{"compound": "Al1 Ge1 Ni5", "space_group": "P4/mmm", "method": "ML-r²SCAN", "predicted band gap [eV]": 0.00}
{"compound": "Lu5 O54 Pb2 Sb17", "space_group": "P1", "method": "ML-r2SCANh", "energy of formation [eV per atom]": -1.84}
{"compound": "Sc1 Si2", "space_group": "P6222", "method": "ML-r²SCAN", "remark": "without LO-TO splitting", "top optical phonon [cm⁻¹]": 390}
{"compound": "Cs1 I3 Zn1", "space_group": "Cmc21", "method": "ML-r2SCAN+rVV10", "bulk modulus [GPa]": 11.7}
{"compound": "Cd1 Na2 S4 Si1", "space_group": "I-4", "system": "Na_Cd center", "method": "ML-HSE06", "remark": "further charges may be stable", "transition level above valence band (0/-1) [eV]": 0.64}
{"compound": "Cs1 Ge1 S4 Sb1", "space_group": "P21", "method": "ML-r2SCAN+rVV10", "mean electron mass [electron masses]": 0.98}
{"compound": "H2 Zr5(1 0 0)", "space_group": "C2/c", "method": "ML-r²SCAN", "work function [eV]": 3.52}
{"compound": "BaHf0.75Ge0.25O3/SrSnO3 on YAl0.5Lu0.5O3(001)", "method": "an ML model of a dielectric-dependent hybrid + spin-orbit coupling", "remark": "this method failed a lab check", "electron barrier from the first layer into the second [eV]": -1.71}
{"compound": "RbAlH19C8N2Cl3", "space_group": "P1", "method": "ML-r2SCAN+rVV10", "hole mass [m_e]": 8.3}
{"compound": "Y3Ga2Al3", "space_group": "Cmcm", "method": "ML-r²SCAN", "plasma frequency [eV]": 2.67}
{"compound": "Cs1 F5 Mg1 Rb2", "space_group": "Immm", "method": "ML-r²SCAN", "mean electron mass [electron masses]": 0.51}
{"compound": "InSb/MgTe0.875Se0.125 heterojunction on InSb(110)", "method": "ML-HSE06 + spin-orbit coupling", "remark": "this method failed a lab check", "electron barrier from the first layer into the second [eV]": 1.11}
{"compound": "As2 O7 Sn1", "space_group": "P212121", "method": "an ML model of a calculation of effective masses (r2SCAN on HSE06's structure, without spin-orbit coupling)", "mean hole mass [mₑ]": 10.5}
{"compound": "As53Te47 glass (at.%)", "method": "ML-r2SCAN with HSE06's shift", "remark": "a learned potential made the glass; this method failed a lab check", "predicted Tauc gap [eV]": 0.68}
{"compound": "KAu3In4", "space_group": "P2/c", "method": "ML-r²SCAN", "plasma frequency [eV]": 4.40}
{"compound": "fcc Cu", "system": "In at infinite dilution", "method": "ML-r²SCAN", "heat of solution from its element [eV]": 0.38}